Machine-learning estimates, not calculations

At the estimated HSE06 level, a Cu_Si-Sc_Hf pair in hafnon (hafnium silicate) shows an E_bind (Cu_Si^{2-} + Sc_Hf^{-} -> (Cu_Si–Sc_Hf)^{3-}, energy cost of separating the pair) of -0.44 eV.